Estimates, from a fitted model

For each compound: ML-estimated lattice parameter a [Å]; ML-estimated atomic volume [Å³]; ML-estimated heat of formation [eV atom⁻¹]; ML-estimated hardness [GPa]; ML-estimated melting point [K]
Sr0.004Mg0.38Mn0.016Fe0.6CO3 [R-3c]: 4.888 9.8 -1.87 4.13 1215
Yb2.7Er0.3Sb5O12 [I-43m]: 11.35 16.4 -2.36 4.44 1395
La2Sn2Se2O5 [I4/mmm]: 4.270 18.0 -2.50 5.4 1744
Na3GdP2O8 [P-3]: 7.86 12.4 -2.88 3.99 1399
Re3I6.3S7Br0.7 [P31c]: 10.82 30 -0.26 1.73 731
Pr4ZrBr [F-43m]: 11.73 31 -0.58 1.59 1197
Rb4SnBr6 [R-3c]: 13.03 38 -1.67 0.428 756
Er2O2Te [P-3m1]: 3.831 18.7 -3.24 5.4 2226
CoTl2O4 [Fd-3m]: 9.12 13.2 -1.00 5.1 1365
EuPd1.94Au0.06Si2 [I4/mmm]: 4.257 17.7 -0.85 5.1 1667
ErNbSe2 [P63/mmc]: 4.001 21 -1.39 3.49 1879
GeNb2Ni3 [P63/mmc]: 5.441 13.4 -0.42 10.6 1688
Sr2Sn17 [P63/mmc]: 8.66 28 -0.26 1.26 641
Sr3CaTa2O9 [P-3m1]: 5.622 14.0 -3.35 8.6 2431
Rb2Cd2Cr3O12 [P213]: 8.89 16.5 -1.79 3.10 1042
LaH3(CS2)3 [R3m]: 13.05 18.5 -0.40 1.72 647
scheelite-type LiScF4: 4.811 10.9 -3.92 2.85 1030
Ti2PtRuBi2 [I-42d]: 6.244 20 -0.53 4.29 1408
SnP4Hg7I6 [P213]: 10.86 30 -0.25 1.11 666
PrYV2O8 [I41/amd]: 7.31 14.0 -3.16 5.9 1995
Ca2EuBi2Se4F4 [I4/mmm]: 4.190 22 -2.33 1.96 1280
CuAl0.9Cr0.1O2 [R-3m]: 3.044 10.3 -2.32 8.8 1894
Mo0.3Ir0.7O2 [P-6m2]: 4.373 10.7 -1.20 14.6 1781
Ce3Ga2Ni2N3 [I4/mmm]: 3.872 15.6 -1.18 8.1 1637
CoAl0.52Ge0.48 [Pm-3m]: 4.509 11.8 -0.43 7.1 1563
Ge3Ta2 [I4/mmm]: 4.576 16.5 -0.28 7.8 1814
Ca3N1.9O0.1 [Ia-3]: 8.87 18.3 -1.04 5.3 1736
Y0.69Zr0.31 [P63/mmc]: 3.722 30 -0.06 0.89 1578
YIn2 [Fd-3m]: 6.203 25 -0.56 2.32 1453
PrNiGe3 [I4mm]: 4.315 18.5 -0.64 3.94 1363
CeCd3N3 [P63/mmc]: 3.935 15.6 -0.40 5.0 1430
Ni2Se4Br [Fd-3m]: 10.32 21 -0.37 2.40 955